These calculated values have been blurred a little, so none is exact

approximate HSE06 run on monoclinic hafnium oxide (P21/c, No. 14), Ca-vacancy pair (Ca(Hf)–V(O)) (remark: the host may rearrange around Ca_Hf–v_O(+2); a lower state of Ca_Hf–v_O(+2) may be missing; the host may rearrange around Ca_Hf(0)) finished: complex binding energy (isolated defects minus complex) for Ca(Hf)^× + V(O)^•• -> (Ca(Hf)–V(O))^•• = 0.83 eV
approximate HSE06 run on alpha-quartz silica (P3221, No. 154), C-K pair (C(O)–K(i)) finished: (+/0) level's depth below the conduction band minimum = 4.51 eV